# Predictions of a model fitted to DFT for known or invented materials (not calculations)

gold(001)/V-terminated vanadium aluminum carbide (0001) stack by ML-r²SCAN+rVV10 (remark: this method failed a lab check) => W_sep 4.33 J m-2
platinum(111)/molybdenum disilicide (110) stack by ML-r²SCAN+rVV10 (remark: this method failed a lab check) => W_sep 4.66 J m-2
molybdenum(110)/lanthanum oxide (0001) stack by ML-r²SCAN+rVV10 (remark: this method failed a lab check) => W_sep 1.58 J m-2
In(101) on Ta2Si(112) (CuAl2 structure) by ML-r²SCAN+rVV10 (remark: this method failed a lab check) => W_sep 2.37 J m-2
Co(0001) on N-ended Ta2N(−12−11) (ε-Fe2N structure) by ML-r²SCAN+rVV10 (remark: this method failed a lab check) => W_sep 3.65 J m-2
molybdenum(110)/Zr-terminated zirconium tin carbide (0001) stack by ML-r²SCAN+rVV10 (remark: this method failed a lab check) => W_sep 4.48 J m-2
Nb(110) on Si-ended RuSi(111) (caesium chloride structure) by ML-r²SCAN+rVV10 (remark: this method failed a lab check) => W_sep 4.18 J m-2
ruthenium aluminide (110)/Ru-terminated ruthenium monosilicide (111) stack by ML-r²SCAN+rVV10 (remark: this method failed a lab check) => W_sep 3.84 J m-2
Ag(111) on Mg-ended MgB2(0001) (aluminium diboride structure) by ML-r²SCAN+rVV10 (remark: this method failed a lab check) => W_sep 2.23 J m-2
Sc(0001) on Si3N4(10−10) (β-silicon nitride structure) by ML-r²SCAN+rVV10 (remark: this method failed a lab check) => W_sep 3.96 J m-2
gold(001)/lithium fluoride (001) stack by ML-r²SCAN+rVV10 (remark: this method failed a lab check) => W_sep 0.40 J m-2
iron(110)/diamond-type carbon(110) stack by ML-r²SCAN+rVV10 (remark: this method failed a lab check) => W_sep 5.15 J m-2